# Output of a DFT surrogate for real and hypothetical materials

According to an ML model of the study of a defect (r²SCAN, against HSE06's band edges), a Zr atom occupying an Y lattice site in orthorhombic yttrium cobaltite (YCoO<sub>3</sub>) (space group Cmcm) (remark: further charges may be stable) has a defect's formation energy in mid-gap, under the growth that favours it of 0.55 eV. According to ML-r²SCAN+rVV10 on a learned potential's paths, interstitial Ti (Ti_i) diffusion in Cs2Cu2TiGeS6 (space group C2, no. 5) (ion charge: 2, path: the easiest) has a migration barrier of 1.02 eV. At the ML-r²SCAN+rVV10 level, the neutral Na vacancy in tetragonal CsNaSb (space group I4/mmm) (Na-rich conditions) shows a defect formation energy of 1.25 eV. At the ML-r²SCAN level, the neutral O vacancy in monoclinic Rb<sub>2</sub>ReO<sub>4</sub> (space group C2/m) (O-rich conditions) shows a defect formation energy of 4.21 eV. According to ML-r²SCAN, tetragonal YMnSi (space group P4/nmm) (remark: without LO-TO splitting) has a top optical phonon of 312 cm-1. According to ML-r²SCAN+rVV10 with HSE06 band edges, the LaOF(100)/Ta<sub>2</sub>O<sub>5</sub>(100) heterojunction has a valence offset (film less substrate) of 0.75 eV. At the ML-r²SCAN+rVV10 with HSE06 band edges level, HfSiS/Bi<sub>2</sub>Te<sub>3</sub> monolayer (remark: this method failed a lab check) shows an electron barrier of -0.31 eV. At the ML-HSE level, monoclinic HfB<sub>2</sub>Ni<sub>2</sub>Zn<sub>2</sub>As<sub>4</sub> (space group Pm) shows a predicted band gap of 0.00 eV. At the ML-r²SCAN level, the neutral Y vacancy in cubic Y<sub>2</sub>Si (space group Fm-3m) (Y-rich conditions) shows a defect formation energy of 1.11 eV. According to ML-r²SCAN+rVV10, orthorhombic Sr<sub>2</sub>Ag<sub>2</sub>SbAs (space group Fddd) has a hole mass of 0.221 m_e. According to ML-r²SCAN, orthorhombic Ba<sub>2</sub>Ca<sub>4</sub>Al<sub>4</sub>Ge<sub>11</sub>B<sub>8</sub>Au<sub>3</sub> (space group Fmmm) has a plasma frequency of 2.95 eV. According to ML-r²SCAN, Ag3O (space group P-31m) has a shear modulus of 24.8 GPa. According to ML-r²SCAN+rVV10, Fm-3m ZrB12(110) on Pnma Cr3C(011) (remark: this method failed a lab check) has a work of separation of 5.40 J/m². At the ML-r²SCAN level, Au in Ta at 450 K shows a free energy of segregation to grain boundaries of -0.58 eV. At the ML-HSE level, a Ge atom occupying a Sc lattice site in orthorhombic ordered Sc<sub>0.5</sub>Al<sub>0.5</sub>N (space group Pmc2<sub>1</sub>) (remark: further charges may be stable) shows a transition level above valence band (0/-1) of 3.59 eV. At the ML-r²SCAN level, the (10-14) surface of Sr2Cu3Al (space group R-3m) shows a surface energy of 0.63 J/m2. According to ML-HSE06+SOC, a GaAs/AlSb<sub>0.0625</sub>As<sub>0.9375</sub> heterostructure, coherently strained to (001)-oriented In<sub>0.5</sub>Al<sub>0.5</sub>As (remark: this method failed a lab check) has an electron barrier from the first layer into the second of 0.37 eV. According to ML-GGA-PBEsol, the (01-12) face of rhombohedral ScB<sub>2</sub>C (space group R-3m) has a surface energy of 2.18 J/m2. At the ML-r²SCAN level, a pair of Th_La and La_Th antisite defects in monoclinic La<sub>3</sub>ThSi<sub>3</sub>O<sub>12</sub> (space group C2/c) (charge: 0) shows an energy to exchange two nearby atoms of -0.07 eV. According to ML-r²SCAN, a-(SiO<sub>2</sub>)<sub>0.974</sub>(Y<sub>2</sub>O<sub>3</sub>)<sub>0.026</sub> (remark: a learned potential made the glass) has a predicted gap with tail states of 5.18 eV. At the ML-r²SCAN level, the crystalline Au<sub>3</sub>V–a-Al<sub>2</sub>O<sub>3</sub> interface (remark: a learned potential made the glass) shows a unrelaxed work of separation of 1.17 J/m². At the ML-r²SCAN level, amorphous Fe<sub>41</sub>Ta<sub>35</sub>P<sub>24</sub> alloy (remark: a learned potential made the glass) shows a density of 11.32 g/cm³. According to ML-r²SCAN+rVV10, RuAl(110) on Al2O3(11−20) (corundum structure) (remark: this method failed a lab check) has a work of separation of 1.59 J/m². According to ML-RPBE, the (20-1) face of monoclinic Rh<sub>3</sub>Te<sub>4</sub> (space group C2/m) has a surface energy of 0.19 J/m2. According to ML-r²SCAN, Y6MoO12 (space group R-3) (at 300 K) has an isotopically pure lattice thermal conductivity of 3.8 W/(m K). At the ML-r²SCAN+rVV10 level, ScAl<sub>3</sub>C<sub>3</sub>(0001) covered by BeSe(110) (remark: this method failed a lab check) shows a work of separation of 0.71 J/m². At the ML-HSE06+SOC level, a Ge<sub>0.75</sub>Si<sub>0.25</sub>/In<sub>0.125</sub>Ga<sub>0.875</sub>As<sub>0.875</sub>P<sub>0.125</sub> heterostructure, coherently strained to (001)-oriented Si<sub>0.25</sub>Ge<sub>0.75</sub> (remark: this method failed a lab check) shows a hole barrier from the first layer into the second of 0.32 eV. According to ML-r²SCAN+rVV10 with HSE06 band edges, the ZnSe(110)/AgCoO<sub>2</sub>(0001) heterojunction has a valence offset (film less substrate) of -0.48 eV. According to ML-r²SCAN+rVV10, monoclinic Cs<sub>2</sub>GeSe<sub>4</sub> (space group C2/m) (calculated at 300 K) has an isotopically pure lattice thermal conductivity of 0.50 W/(m K). According to ML-r²SCAN+rVV10, rhombohedral Tc<sub>3</sub>GeO<sub>6</sub> (space group R-3) has a shear modulus of 83 GPa. At the ML-r²SCAN level, hexagonal PaTcGe (space group P-62m) shows a shear modulus of 57 GPa. According to ML-r²SCAN+rVV10 with HSE06 band edges, V(110) on ZnO(10−10) (wurtzite structure) has an electron barrier of -0.29 eV.